{"compound": "In₉Dy₂Sr₃", "space_group": "Immm", "method": "ML-r²SCAN", "interband ε2 (1 eV)": 29.7}